Estimated by a model fitted to DFT

## Ge-I, single N interstitial with substitutional C on the Ge site as its nearest neighbour
ML-predicted HSE06 results
binding energy in the neutral charge state: 0.98 eV

## bulk 2H-WS2, Cd on W's site next to interstitial O
estimated HSE06 results
binding energy (attraction positive) for Cd_W(-2) + O_i(0) → Cd_W–O_i(-2): 0.16 eV

## α-Al2O3, K_Al-Zr_Al pair
estimated HSE06 results
fixed-charge binding energy (q = +3): -0.18 eV

## SrTiO3 in I4/mcm, migration of interstitial Mo, tetragonal, charge +3
ML-estimated r2SCAN results
energy barrier for diffusion (excluding formation): 2.4 eV

## monoclinic HfO2, O-site P with an adjacent O vacancy in charge state +1
estimated r2SCAN results
migration energy: 2.61 eV

## baddeleyite (ZrO2), C replacing a Zr atom paired with Fe replacing a Zr atom
ML-predicted HSE06 results
reaction energy gain for C_Zr(0) + Fe_Zr(0) → C_Zr–Fe_Zr(0): 0.54 eV

## SnO in P4/nmm, interstitial Fe with charge +1, tetragonal
ML-predicted HSE06 results
diffusion barrier: 0.52 eV

## Si, interstitial vanadium atom adjacent to Te on a lattice site
estimated HSE06 results
E_bind (Te_{Si}^{0} + vanadium_{i}^{0} ⇌ (Te_{Si}-vanadium_{i})^{0}, positive means attraction): 0.98 eV

## wurtzite AlN in P63mc, Ag on Al's site next to Si on Al's site
surrogate HSE06 results
remark: shallow levels aren't counted
transition level above valence band (+1/0): 0.72 eV

## cubic Sc2O3, Ti occupying one Sc site and a single Al atom replacing Sc side by side
ML-HSE06 results
remark: shallow levels aren't counted
thermodynamic charge transition level (+2/+1) from the valence band: 0.28 eV

## wurtzite GaN, Ta at a Ga site next to interstitial K
ML-predicted HSE06 results
binding energy (positive if they attract) (Ta_Ga(+1) + K_i(+1) → Ta_Ga–K_i(+2)): -0.27 eV

## 3C-SiC, nearest-neighbour configuration of Sc substituting for C and N occupying one Si site
ML-HSE06 results
binding energy of the pair in charge state 0: 2.83 eV

## bulk 2H-WSe2, complex of germanium replacing a tungsten atom and zirconium at a tungsten site
ML-estimated HSE06 results
remark: shallow levels aren't counted
(0/-1) level measured from the valence band maximum: 0.11 eV

## zinc-blende AlAs, Li(Al) diffusing via V(Al) in the -5 charge state
estimated HSE06 results
migration barrier: 1.75 eV

## 2H-MoS2, complex of a F_S substitution and Ge substituting for Mo
ML-HSE06 results
binding energy (attraction positive) for F_S(+1) + Ge_Mo(-1) → F_S–Ge_Mo(0): 1.06 eV

## SiGe in F-43m, interstitial Fe diffusion, ordered zinc-blende, charge +2
surrogate r2SCAN results
long-range migration barrier: 0.66 eV

## monoclinic Ga2O3, boron substituting for gallium next to magnesium in place of one gallium atom
estimated HSE06 results
remark: shallow levels aren't counted
transition level above valence band (0/-1): 1.16 eV

## Si2N2O in Cmc21, Ta at a site normally held by Si adjacent to one Si atom in place of a host N atom
estimated HSE06 results
remark: shallow levels aren't counted
transition level above valence band (+2/+1): 0.96 eV

## rhombohedral LaAlO3, 1NN complex of substitutional Ge on the La site with substitutional P on the Al site
ML-estimated HSE06 results
remark: shallow levels aren't counted
position of the -1/-3 level above the VBM: 4.9 eV

## bulk hexagonal BN, Br_N bound to a nearest-neighbour N vacancy carrying total charge +3
ML-predicted r2SCAN results
migration barrier: 5.23 eV

## alpha-quartz SiO2, nearest-neighbor pair of strontium in place of one silicon atom and a Ge_Si substitution
ML-predicted HSE06 results
binding energy (positive if they attract) (Fermi level at the conduction band's bottom): -0.54 eV

## ZnTe in F-43m, +1 state of interstitially diffusing Co, zinc-blende
estimated r2SCAN results
activation energy for migration: 0.47 eV

## zinc-blende BAs, nearest-neighbor pair of substitutional Ge on the B sublattice and Fe in place of one B atom
estimated HSE06 results
remark: shallow levels aren't counted
+2/0 level relative to the VBM: 0.34 eV

## β-Si3N4, manganese on the silicon site paired with interstitial oxygen
ML-HSE06 results
fixed-charge binding energy (q = 0): 0.93 eV

## zinc-blende GaAs, +2 state of mobile interstitial Cd
surrogate r2SCAN results
kinetic barrier to long-range diffusion: 0.41 eV

## diamond, one Cl atom in place of a host C atom and the Cl_C substitutional defect side by side
surrogate HSE06 results
binding energy in the neutral charge state: 4.71 eV

## CuAu-I ordered InGaAs2 in P-4m2, single Be atom replacing In immediately neighbouring B at a site normally held by Ga, an ordered alloy
ML-HSE06 results
binding energy (positive if they attract) (between neutral defects): -0.17 eV

## bixbyite In2O3, single Ta atom replacing In adjacent to one H atom in an interstitial position
estimated HSE06 results
E_B (neutral): -0.59 eV

## CaF2, Hf_i carrying total charge +4, fluorite-type
surrogate HSE06 results
migration barrier: 2.93 eV

## zinc-blende ZnS in F-43m, Al occupying one Zn site immediately neighbouring an interstitial Cr atom
estimated HSE06 results
remark: shallow levels aren't counted
transition level above valence band (+1/0): 2.74 eV

## HfZrO4 in Pc, one Li atom in place of a host Zr atom adjacent to one Mn atom in place of a host Hf atom, an ordered alloy
surrogate HSE06 results
remark: shallow levels aren't counted
(-4/-5) level measured from the valence band maximum: 3.42 eV

## CdTe in F-43m, migration of interstitial Mn, zinc-blende, charge +2
ML-predicted r2SCAN results
migration energy: 0.5 eV